compound, symmetry, theory, static dielectric constant
FePdPt2O6, Cmmm, ML-r²SCAN+U and HSE06, 12
Ba2CaP2, Cmc21, ML-r²SCAN and r²SCAN+rVV10, 16
Sr3CaGe6O16, "I-42m, #121", ML-HSE06, 9
WMoO6, "P-1, #2", ML-r²SCAN+U and HSE06, 58
C11H11BrO2, "P-1, #2", ML-r²SCAN and r²SCAN+rVV10, 3.9
C2MnGaO6, "P21/c, #14", ML-r²SCAN+U and HSE06, 10
Ba5Ti2Sn3Te5O30, "P1, #1", ML-r2SCAN, 13
Lu6Se2S4O3, "P21/c, #14", ML-r2SCAN, 17
Ag2HgO2, "P43212, #96", ML-HSE06, 9
Zn2V2O7, "P21/c, #14", ML-r2SCAN, 12
Rb2PdS2, P-1, ML-r²SCAN and r²SCAN+rVV10, 8
PNH3F5, "P21/c, #14", ML-r²SCAN and HSE06, 4.2
Sr10SiGeP4, "Cm, #8", ML-HSEsol, 18
Cd5OS4, "I-4m2, #119", ML-r2SCAN, 10
Nd3NSe3, Pnma, ML-r2SCAN, 19
Sr2LaNbN4, "Pmn21, #31", ML-r2SCAN, 13